Predictions of a model fitted to DFT:

When the junction between InₓAl₁₋ₓAs (x = 0.625) and In₀.₄₃₇₅Al₀.₅₆₂₅As₀.₄₃₇₅P₀.₅₆₂₅ grown on In₀.₂₅Ga₀.₇₅As(001) is calculated with ML-HSE06 + spin-orbit coupling (remark: this method failed a lab check), the VBO (In₀.₆₂₅Al₀.₃₇₅As relative to In₀.₄₃₇₅Al₀.₅₆₂₅As₀.₄₃₇₅P₀.₅₆₂₅) is 0.5 eV. We ran ML-HSE06 + spin-orbit coupling on GaAs0.0625Sb0.9375/Al0.625Ga0.375As on Ge(110) (remark: this method failed a lab check) and found that its VBO (GaAs₀.₀₆₂₅Sb₀.₉₃₇₅ relative to Al₀.₆₂₅Ga₀.₃₇₅As) is 1.5 eV. We ran ML-HSE06 + spin-orbit coupling on GaSb/GaP on GaAs0.0625P0.9375(110) (remark: this method failed a lab check) and found that its VBO (GaSb relative to GaP) is 1.8 eV. We ran ML-HSE06 + spin-orbit coupling on Al0.125Ga0.875As0.5625Sb0.4375/InAs0.25P0.75 on In0.49Ga0.51As(110) (remark: this method failed a lab check) and found that its VBO (Al₀.₁₂₅Ga₀.₈₇₅As₀.₅₆₂₅Sb₀.₄₃₇₅ relative to InAs₀.₂₅P₀.₇₅) is 0.5 eV. We ran ML-HSE06 + spin-orbit coupling on the junction between GaAs₁₋ₓSbₓ (x = 0.4375) and Si₁₋ₓGeₓ (x = 0.53125) grown on Ge(110) (remark: this method failed a lab check) and found that its VBO (GaAs₀.₅₆₂₅Sb₀.₄₃₇₅ relative to Si₀.₄₆₈₇₅Ge₀.₅₃₁₂₅) is 0.3 eV. We ran ML-HSE06 + spin-orbit coupling on the junction between Cd₀.₆₂₅Mg₀.₃₇₅Se₀.₈₇₅Te₀.₁₂₅ and InₓGa₁₋ₓAs (x = 0.8125) grown on InP(001) (remark: this method failed a lab check) and found that its VBO (Cd₀.₆₂₅Mg₀.₃₇₅Se₀.₈₇₅Te₀.₁₂₅ relative to In₀.₈₁₂₅Ga₀.₁₈₇₅As) is -0.9 eV. We ran ML-HSE06 + spin-orbit coupling on the junction between In₀.₆₂₅Al₀.₁₂₅Ga₀.₂₅P and InP grown on InAs₀.₄₃₇₅P₀.₅₆₂₅(110) (remark: this method failed a lab check) and found that its VBO (In₀.₆₂₅Al₀.₁₂₅Ga₀.₂₅P relative to InP) is 0.1 eV. We ran ML-HSE06 + spin-orbit coupling on the junction between ZnSe₁₋ₓTeₓ (x = 0.4375) and HgₓCd₁₋ₓS (x = 0.3125) grown on In₀.₂₅Al₀.₇₅As(001) (remark: this method failed a lab check) and found that its VBO (ZnSe₀.₅₆₂₅Te₀.₄₃₇₅ relative to Hg₀.₃₁₂₅Cd₀.₆₈₇₅S) is 0.8 eV. When the junction between ZnSe and GaAs₁₋ₓPₓ (x = 0.6875) grown on GaAs(001) is calculated with ML-HSE06 + spin-orbit coupling (remark: this method failed a lab check), the VBO (ZnSe relative to GaAs₀.₃₁₂₅P₀.₆₈₇₅) is -0.7 eV. When the junction between GaAs₁₋ₓSbₓ (x = 0.5625) and AlP grown on GaP(001) is calculated with ML-HSE06 + spin-orbit coupling (remark: this method failed a lab check), the VBO (GaAs₀.₄₃₇₅Sb₀.₅₆₂₅ relative to AlP) is 2.0 eV. When the junction between HgₓMg₁₋ₓTe (x = 0.125) and ZnₓMg₁₋ₓTe (x = 0.1875) grown on InAs(001) is calculated with ML-HSE06 + spin-orbit coupling (remark: this method failed a lab check), the VBO (Hg₀.₁₂₅Mg₀.₈₇₅Te relative to Zn₀.₁₈₇₅Mg₀.₈₁₂₅Te) is 0.1 eV. When the junction between InₓAl₁₋ₓAs (x = 0.5625) and MgSe₁₋ₓTeₓ (x = 0.25) grown on InP₀.₈₁₂₅Sb₀.₁₈₇₅(001) is calculated with ML-HSE06 + spin-orbit coupling (remark: this method failed a lab check), the VBO (In₀.₅₆₂₅Al₀.₄₃₇₅As relative to MgSe₀.₇₅Te₀.₂₅) is 1.0 eV.